Within an ML model of a learned potential, glassy 49.3Ta<sub>2</sub>O<sub>5</sub>–50.7SiO<sub>2</sub> (mol%) is found to have a density of 5.1 g/cm³.

Zn<sub>5</sub>NbTi<sub>6</sub> (Immm) was studied in ML-r²SCAN, where its plasma frequency equals 2.2 eV.

Within ML-r²SCAN, glassy Si<sub>0.9</sub>B<sub>0.1</sub>O<sub>1.079</sub>N<sub>0.581</sub> (remark: a learned potential made the glass) is found to have a static dielectric constant of 5.1.

Within ML-r²SCAN, a neutral N vacancy in Ba3ScN3 (P63/m) (N-rich) is found to have a defect formation energy of 2.0 eV.